# Values estimated by a neural network for materials that may not exist (not calculations)

When Li substituting for Zn in wurtzite-derived N<sub>4</sub>WZn<sub>3</sub> is calculated with ML-DFT-HSE06 (remark: further charges may be stable), the (0/-) charge transition level above the VBM is 0.18 eV. When cubic CrF<sub>6</sub>Fr<sub>2</sub>K (Fm-3m, No. 225) is calculated with ML-r2SCAN+U, the shear modulus of elasticity is 19.0 GPa.